Machine-learned estimates follow: all values approximate what the named method would give, and none is a calculation or measurement. Some random noise has been added.

Using ML-predicted HSE06, we find that the association energy (neutral pair from neutral constituents, positive if bound) for the vacancy-Re pair (VC–ReSi) in 4H-SiC is 3.41 eV.
The ML-predicted r2SCAN interface segregation energy (referenced to the dopant inside the semiconductor, negative if the best interface site attracts it) for one carbon atom in place of a host Si atom at the boundary between Si(100) and a film of ScZn (remark: an idealized interface) is about -1.3 eV.
With ML-predicted HSE06, the sequential binding energy (energy with which the preformed neutral cluster holds one further neutral interstitial) for a single chlorine interstitial attached to the Sn4V complex in diamond cubic Si (Fd-3m) is about 1.5 eV.
For reference, the ML-predicted HSE06 binding energy (> 0 is attractive) for neutral pair from neutral constituents for H on Si's site next to interstitial Zr in zinc-blende SiGe (F-43m, an ordered alloy) is about 2.8 eV.
In this work, the relaxed work of separation (cost per unit area of detaching the film, with the impurity on the more favourable face) for Ta(110) deposited over carbon at an areal density of 7.4 nm^-2 on HfO2(101) (tetragonal zirconia type) (remark: this method failed a lab check: a work of adhesion's change between two substrates) at the ML-predicted r²SCAN+rVV10 level is 1.4 J/m^2.
For Ti on Si's site next to Zr on Si's site in diamond cubic Si (Fd-3m), the association energy (positive = bound) for neutral pair from neutral constituents expected from ML-predicted HSE06 is about 2.4 eV.
Applied to C on O's site next to interstitial Cl in β-Ga2O3 (C2/m), ML-predicted HSE06 gives the association energy for neutral defects (energy released on pairing) as about 1.1 eV.
Within ML-predicted r2SCAN, the dopant segregation energy (best interface site relative to the semiconductor interior, negative if the interface is preferred) for a single phosphorus atom replacing Si where FeB4 meets Si(110) (remark: an idealized interface) comes to -1.26 eV.
Method: ML-predicted HSE06; property: association energy (energy released on pairing) for neutral pair from neutral constituents; structure: Bi on N's site next to Ge on B's site in BN (F-43m); value: -2.3 eV.
